tetragonal Cu3 Zr4 (space group #139), (110) slab by ML-DFT-r2SCAN → energy of hydrogen adsorption with the regularized-restored SCAN (r²SCAN) functional -1.11 eV
monoclinic Ba1 Cu1 S3 Tm1 (space group #11), (001) slab by an ML model of the study of adsorption in HSE06 (starting from r²SCAN+rVV10's structures) → hybrid-DFT (HSE06) adsorption energy for *S 0.16 eV